Estimated by a model fitted to DFT

formula, space group, case, functional, result
wurtzite ZnO, -, Nb interstitial with charge +1, ML-r2SCAN, rate-limiting migration barrier 1.01 eV
SrTiO3, I4/mcm, "F migration by the vacancy mechanism, tetragonal, on O's site, paired with a vacancy of O, charge +3", estimated r2SCAN, migration enthalpy 0.88 eV